crystal; theory; remark; result
F-43m BeSe(100) on Cm B4C(010); ML-r2SCAN+rVV10 with HSE06 band edges; -; valence band offset (BeSe relative to B₄C) 0.04 eV
rhombohedral Bi₂Te₃ (0001)/tetragonal SnO₂ (110) heterojunction; ML-r2SCAN+rVV10 with HSE06 band edges; -; valence band offset (Bi₂Te₃ relative to SnO₂) 2.90 eV
cubic GeTe (100)/orthorhombic KO (010) heterojunction; ML-r2SCAN+rVV10 with HSE06 band edges; -; valence band offset (GeTe relative to KO) 0.75 eV
tetragonal CuGaTe₂ (110)/rhombohedral IrF₃ (10-14) heterojunction; ML-r2SCAN+rVV10 with HSE06 band edges; -; valence band offset (CuGaTe₂ relative to IrF₃) 0.66 eV
perovskite GdScO₃ (100)/cubic AlP (110) heterojunction; ML-r2SCAN+rVV10 with HSE06 band edges; 4f levels left out; valence band offset (GdScO₃ relative to AlP) -2.30 eV
cubic Ca₃SnO (110)/hexagonal InN (10-10) heterojunction; ML-r2SCAN+rVV10 with HSE06 band edges; -; valence band offset (Ca₃SnO relative to InN) 1.81 eV
Pnma Ca3AsN(110) on P63/mmc MoTe2(0001); ML-r2SCAN+rVV10 with HSE06 band edges; -; valence band offset (Ca₃AsN relative to MoTe₂) 0.88 eV
tetragonal WO₃ (001)/tetragonal PbTiO₃ (100) heterojunction; ML-r2SCAN+rVV10 with HSE06 band edges; -; valence band offset (WO₃ relative to PbTiO₃) -2.02 eV
cubic GaP (110)/trigonal SrMg₂N₂ (10-11) heterojunction; ML-r2SCAN+rVV10 with HSE06 band edges; -; valence band offset (GaP relative to SrMg₂N₂) -0.32 eV
tetragonal BPO₄ (100)/trigonal GeO₂ (10-11) heterojunction; ML-r2SCAN+rVV10 with HSE06 band edges; -; valence band offset (BPO₄ relative to GeO₂) -0.74 eV
Pmn21 Cu2CdSiS4(010) on P63/mmc BaAgP(0001); ML-r2SCAN+rVV10 with HSE06 band edges; -; valence band offset (Cu₂CdSiS₄ relative to BaAgP) -2.40 eV
tetragonal Ba₂ZnN₂ (001)/orthorhombic KCuO₂ (010) heterojunction; ML-r2SCAN+rVV10 with HSE06 band edges; -; valence band offset (Ba₂ZnN₂ relative to KCuO₂) 2.33 eV
R3m GeTe(11-20) on Pca21 ZrO2(100), fit 2; ML-r2SCAN+rVV10 with HSE06 band edges; -; valence band offset (GeTe relative to ZrO₂) 4.12 eV
Pnma Sb2S3(100) on I4/mcm Ba3SiO5(001); ML-r2SCAN+rVV10 with HSE06 band edges; -; valence band offset (Sb₂S₃ relative to Ba₃SiO₅) 0.05 eV
Pnma GeSe(100) on I-42m Cu2CdGeSe4(001); ML-r2SCAN+rVV10 with HSE06 band edges; -; valence band offset (GeSe relative to Cu₂CdGeSe₄) -0.02 eV
orthorhombic Zn₂SnO₄ (001) [spinel (100)]/monoclinic GeS₂ (001) heterojunction; ML-r2SCAN+rVV10 with HSE06 band edges; -; valence band offset (Zn₂SnO₄ relative to GeS₂) 0.57 eV